Within ML-r2SCAN shifted to the HSE06 gap with spin–orbit coupling, PbCH5OBr3 in Pm is found to have a 589 nm refractive index of 2.2.
Fe10Ge2Te3P2 in I4/mmm was studied in ML-r²SCAN, where its magnetization M equals 0.00 μB/atom.
Ba3GeAs4 in Immm was studied in ML-r2SCAN+rVV10, where its R at λ = 550 nm equals 34 %.
Within ML-r²SCAN, Tb2V4In3C3 in C2/c is found to have a root-mean-square Fermi velocity of 1.9 ×10⁵ m/s.
Within ML-r²SCAN, Sc3BSb in Pm-3m is found to have a C11 of 201 GPa.
Within ML-r²SCAN, SrEu(CN2)Br2 in P-6m2 is found to have a Young's modulus of elasticity of 41 GPa.
SrMg2V2O8 in R-3 (at 300 kelvin) was studied in ML-r²SCAN, where its Γ_4ph as a percentage of Γ_total for heat-carrying phonons equals 16.
Within ML-r2SCAN+rVV10, K2Se(110) grown on cubic ZrO2(111), lattice match 2 is found to have a shortest film–substrate distance of 2.6 angstrom.
Within ML-r²SCAN, NaNbO3 in R-3 is found to have a vibrational free energy at 50 K of 65 meV per atom.
Within ML-r2SCAN+rVV10, ScSbTe3 in P2_1/m is found to have a v_m of 1.8 km s⁻¹.
Within ML-r²SCAN, TaNb12VZnRu in Cmc2_1 is found to have a modulus of hydrostatic compression of 179 GPa.
CaAg3Au in Cm was studied in ML-r²SCAN, where its plasma frequency along the direction where it is lowest equals 4.8 eV.